# Output of a DFT surrogate for real and hypothetical materials

ML-DFT-r2SCAN gives amorphous Ge22Sb78 (remark: a learned potential made the glass) a static dielectric constant of 32.6.